compound  functional  valence offset (film less substrate) [eV]
P-3m1 BaMg2Bi2(10-11) on Fd-3m Si(110), fit 3  ML-r2SCAN+rVV10 with HSE06 band edges  0.45
orthorhombic V<sub>2</sub>MoO<sub>8</sub>(010)/orthorhombic Al<sub>4</sub>CO<sub>4</sub>(010) interface  ML-r2SCAN+rVV10 with HSE06 band edges  0.14
cubic RbHgF<sub>3</sub>(100)/orthorhombic CsCuO(100) interface  ML-r2SCAN+rVV10 with HSE06 band edges  -1.77
P-1 Ca2V2O7(101) on Pm-3m BaSnO3(110)  ML-r2SCAN+rVV10 with HSE06 band edges  -0.34
Fm-3m CaF2(111) on Pca21 HfO2(110)  ML-r2SCAN+rVV10 with HSE06 band edges  -2.72
I-42d AgInSe2(110) on Fd-3m Lu2Ti2O7(110)  ML-r2SCAN+rVV10 with HSE06 band edges  2.33
C2/c SnNb2O6(100) on F-43m SiGe(110)  ML-r2SCAN+rVV10 with HSE06 band edges  -1.17
tetragonal Sr<sub>2</sub>TiO<sub>4</sub>(001)/hexagonal Li<sub>3</sub>As(0001) interface  ML-r2SCAN+rVV10 with HSE06 band edges  -2.65
PbFCl-type CaHBr(001)/cubic InP(100) interface, fit 2  ML-r2SCAN+rVV10 with HSE06 band edges  -2.36
orthorhombic SrCO<sub>3</sub>(001)/rhombohedral RbLuS<sub>2</sub>(0001) interface  ML-r2SCAN+rVV10 with HSE06 band edges  -3.27
rhombohedral Ba<sub>2</sub>NF(10-14)/rock-salt NaI(110) interface  ML-r2SCAN+rVV10 with HSE06 band edges  2.25
cubic Ca<sub>3</sub>SnO(100)/cubic KZnF<sub>3</sub>(110) interface  ML-r2SCAN+rVV10 with HSE06 band edges  5.98